Neural-network predictions for real and hypothetical materials (not calculations):

Calculations on amorphous Cu70Zr16B14 oxynitride with 43% N with ML-r2SCAN+rVV10 (remark: a learned potential made the glass) yield a formation energy of -1.19 eV/atom.

Calculations on amorphous (BaO)$_{0.582}$(Ga$_2$O$_3$)$_{0.234}$(La$_2$O$_3$)$_{0.184}$ with ML-r2SCAN+rVV10 (remark: a learned potential made the glass) yield a formation energy of -2.90 eV/atom.

With ML-r2SCAN+rVV10, we obtain for amorphous (Ta$_2$O$_5$)$_{0.48}$(HfO$_2$)$_{0.268}$(Nb$_2$O$_5$)$_{0.094}$(SiO$_2$)$_{0.157}$ (remark: a learned potential made the glass) a formation energy of -3.10 eV/atom.

With ML-r2SCAN+rVV10, we obtain for amorphous Co$_8$B$_{69}$H$_{23}$ (mass density 2.025 g cm⁻³) (remark: a learned potential made the glass) a formation energy of 0.11 eV/atom.

With ML-r2SCAN+rVV10, we obtain for amorphous B$_{72}$H$_{28}$ (mass density 1.707 g cm⁻³) (remark: a learned potential made the glass) a formation energy of 0.11 eV/atom.

With ML-DFT-r2SCAN, we obtain for amorphous Co68Si18B14 (remark: a learned potential made the glass) a formation energy of -0.08 eV/atom.

With ML-r2SCAN+rVV10, we obtain for amorphous (SiO$_2$)$_{0.688}$(CaO)$_{0.271}$(Y$_2$O$_3$)$_{0.042}$ (remark: a learned potential made the glass) a formation energy of -3.16 eV/atom.

With ML-DFT-r2SCAN, we obtain for amorphous Co$_{86}$Hf$_7$W$_7$ (remark: a learned potential made the glass) a formation energy of 0.10 eV/atom.